# A fitted model's guesses for materials that may not exist (not calculations)

With ML-r2SCAN, we obtain for thallium cerium fluoride (Tl2CeF6) (P-62m, hexagonal) an εs of 20.7.

With ML-r2SCAN, we obtain for Cu3SnB2O7 (P1, triclinic) an εs of 11.8.

Calculations on copper magnesium gallium selenide (CuMgGaSe3) (Cm, monoclinic) with ML-r2SCAN and r2SCAN+rVV10 yield an εs of 9.6.

With ML-HSE06, we obtain for Nb2Zn3Cd2SiO12 (P2_1/c, monoclinic) an εs of 27.0.

With ML-r2SCAN, we obtain for calcium lanthanum oxide (Ca2La2O5) (C2/m, monoclinic) an εs of 20.6.

Calculations on Na2ZnMnF6 (Pna21) with ML-r2SCAN+U, with HSE06's ε∞ yield an εs of 7.9.

Calculations on magnesium beryllium sulfide (Mg3BeS4) (I-42m, tetragonal) with ML-r2SCAN and r2SCAN+rVV10 yield an εs of 6.7.

With ML-r2SCAN and HSE06, we obtain for strontium beryllium chromium sulfide (Sr3BeCrS7) (P6_3, hexagonal) an εs of 13.0.

With ML-r2SCAN, we obtain for BaCu2GeSe4 (P3_221, trigonal) an εs of 12.1.

Calculations on GaO(ONa) (Pmn2_1, orthorhombic) with ML-r2SCAN yield an εs of 7.0.

Calculations on ZnScSbTe (R3m, rhombohedral) with ML-r2SCANh yield an εs of 17.4.

Calculations on Nb2Cr2FeMo3O18 (Cc, monoclinic) with ML-r2SCAN+U, with HSE06's ε∞ yield an εs of 15.5.

Calculations on lanthanum bismuth oxide (LaBi3O6) (P6_3/mcm, hexagonal) with ML-HSE06 yield an εs of 34.2.

With ML-r2SCAN, we obtain for ZnSc2GeO6 (R3) an εs of 17.8.

Calculations on SrAgHgAs6P2Se (P21/c) with ML-r2SCAN and r2SCAN+rVV10 yield an εs of 15.2.

With ML-r2SCAN, we obtain for sodium cadmium fluoride (Na2Cd3F8) (R-3m, rhombohedral) an εs of 5.84.

With ML-r2SCAN, we obtain for calcium palladium fluoride (Ca2PdF6) (P4_2/mnm, tetragonal) an εs of 6.06.

With ML-r2SCAN and r2SCAN+rVV10, we obtain for K3AlAgS11 (P21/c) an εs of 7.7.

With ML-PBEsol+U, we obtain for Cu4Si3O10 (I41/amd) an εs of 6.9.

With ML-r2SCAN+U, we obtain for manganese tungsten oxide (Mn2WO4) (C2/c, monoclinic) an εs of 16.4.

With ML-r2SCAN+U and HSE06, we obtain for Ni3W3O10F2 (Pmn2_1, orthorhombic) an εs of 14.5.

Calculations on Lu6Zn2Si2O15 (P-3, trigonal) with ML-r2SCAN yield an εs of 14.3.

With ML-r2SCAN+U, with HSE06's ε∞, we obtain for CaNi(CO3)2 (R-3, rhombohedral) an εs of 7.5.

With ML-r2SCAN, we obtain for sodium nickel vanadium oxide (NaNiVO4) (P2_1, monoclinic) an εs of 8.9.

Calculations on potassium hafnium nitride (KHf2N3) (I4/mmm, tetragonal) with ML-r2SCAN yield an εs of 20.0.

Calculations on BaSrAl4O8 (Imm2) with ML-r2SCAN yield an εs of 9.7.

Calculations on InSbTe3 (Cmc2_1, orthorhombic) with ML-r2SCAN and r2SCAN+rVV10 yield an εs of 36.1.

Calculations on erbium silver iron oxide (ErAg3Fe4O12) (Im-3, cubic) with ML-r2SCAN+U and PBEsol+U yield an εs of 43.3.

With ML-r2SCAN, we obtain for Sn4O(AsO4)2 (P2_1/c, monoclinic) an εs of 11.0.

Calculations on K2Rb7Tb7Cd10Po21Te4 (Cmcm, orthorhombic) with ML-r2SCAN and r2SCAN+rVV10 yield an εs of 13.8.

Calculations on Gd4W4GeO20 (I4_1/a, tetragonal) with ML-r2SCAN, with HSE06's ε∞ yield an εs of 14.0.

Calculations on SrB4O7 (Pmn2_1, orthorhombic) with ML-r2SCAN yield an εs of 9.0.